Rough figures, taken from calculations and perturbed at random.

For Sn on Hf's site next to Ta on Hf's site in monoclinic HfO2 (P21/c), approximate r2SCAN meta-GGA gives the pair binding energy ((Sn_Hf-Ta_Hf)^+ formed from Sn_Hf^0 + Ta_Hf^+, isolated defects minus complex) as 0.44 eV.
Q: What is the approximate HSE06 hybrid DFT pair binding energy ((N_O-Si_Y)^5+ formed from N_O^4+ + Si_Y^+, isolated defects minus complex) for a nitrogen substitutional on oxygen adjacent to a silicon substitutional on yttrium in cubic Y2O3 (remark: N_O–Si_Y(+5) has rearranged away from the named sites; N_O–Si_Y(+5) may not be converged)? A: about 0.9 eV.
Next is Zr on Y's site next to interstitial H in cubic Y2O3 (Ia-3), where approximate HSE06 hybrid DFT puts the pair binding energy (n-type limit, EF = Ec, isolated defects minus complex) at about -0.08 eV.
For a system consisting of a fluorine substitutional on oxygen adjacent to an yttrium substitutional on zirconium in zircon (ZrSiO4), the approximate PBE0 pair binding energy ((F_O-Y_Zr)^+ formed from F_O^+ + Y_Zr^0, isolated defects minus complex) is about 0.22 eV.
[approximate r2SCAN meta-GGA] The pair binding energy ((Cl_O-Sc_Zr)^2+ formed from Cl_O^3+ + Sc_Zr^-, isolated defects minus complex) for a chlorine substitutional on oxygen adjacent to a scandium substitutional on zirconium in monoclinic ZrO2 (P21/c) (remark: the host may rearrange around Cl_O(+3)) is about 1.53 eV.
According to approximate HSE06 hybrid DFT, the pair binding energy ((Nb_Ti-Y_Ti)^2+ formed from Nb_Ti^+ + Y_Ti^+, isolated defects minus complex) for a niobium substitutional on titanium adjacent to an yttrium substitutional on titanium in anatase (TiO2) (remark: the host may rearrange around Nb_Ti–Y_Ti(+2); the host may rearrange around Y_Ti(+1)) equals about 0.1 eV.
Using approximate HSE06 hybrid DFT, we find that the pair binding energy ((Sr_Hf-Ta_Hf)^- formed from Sr_Hf^2- + Ta_Hf^+, isolated defects minus complex) for a strontium substitutional on hafnium adjacent to a tantalum substitutional on hafnium in ferroelectric orthorhombic HfO2 is about 0.62 eV.
According to approximate r2SCAN meta-GGA, the pair binding energy ((Zr_Al-Zr_Al)^+ formed from Zr_Al^0 + Zr_Al^+, isolated defects minus complex) for a zirconium substitutional on aluminum adjacent to a zirconium substitutional on aluminum in α-Al2O3 (R-3c) equals about 0.94 eV.
Note that the approximate HSE06 hybrid DFT pair binding energy (n-type limit, EF = Ec, isolated defects minus complex) for interstitial H next to interstitial H in zinc-blende AlAs (F-43m) is about -0.01 eV.
In the approximate HSE06 hybrid DFT description of a magnesium substitutional on scandium adjacent to a magnesium substitutional on scandium in C-type Sc2O3 (remark: the host may rearrange around Mg_Sc–Mg_Sc(+2); the host may rearrange around Mg_Sc(+1)), the pair binding energy (Fermi level at the host's own trapped hole's level, isolated defects minus complex) is about 0.56 eV.
Estimated pair binding energy ((F_O-Ge_Al)^0 formed from F_O^+ + Ge_Al^-, isolated defects minus complex) for a fluorine substitutional on oxygen adjacent to a germanium substitutional on aluminum in alpha-Al2O3 (R-3c) (approximate HSE06 hybrid DFT): about 1.11 eV.
The approximate HSE06 hybrid DFT pair binding energy ((Si_Hf-Vac_O)^2+ formed from Si_Hf^0 + Vac_O^2+, isolated defects minus complex) for a silicon-on-hafnium antisite adjacent to an oxygen vacancy defect in HfSiO4 (I41/amd) is about 1.92 eV.
The pair binding energy ((Al_Ga-O_i)^+ formed from Al_Ga^0 + O_i^+, isolated defects minus complex) that approximate r2SCAN meta-GGA assigns to an aluminum substitutional on gallium adjacent to a native oxygen interstitial in InGaZnO4 (P2/m, ordered mixed crystal) is 0.0 eV.
Approximate HSE06 hybrid DFT predicts the pair binding energy ((Cl_O-S_O)^3+ formed from Cl_O^+ + S_O^2+, isolated defects minus complex) for a chlorine substitutional on oxygen adjacent to a sulfur substitutional on oxygen in β-Ga2O3 to be about -0.9 eV.
In the case of a silicon-on-hafnium antisite adjacent to a titanium substitutional on hafnium in hafnon (HfSiO4), the pair binding energy ((Si_Hf-Ti_Hf)^2- formed from Si_Hf^- + Ti_Hf^-, isolated defects minus complex) from approximate PBE0 is about 0.01 eV.
When an aluminum substitutional on silicon adjacent to an arsenic substitutional on silicon in 4H-SiC is treated with approximate HSE06 hybrid DFT, the pair binding energy (n-type limit, EF = Ec, isolated defects minus complex) is about 0.32 eV.
Density functional theory with approximate PBE0 puts the pair binding energy ((Ga_Al-N_O)^3+ formed from Ga_Al^0 + N_O^3+, isolated defects minus complex) for a gallium substitutional on aluminum adjacent to a nitrogen substitutional on oxygen in α-Al2O3 at -0.1 eV.
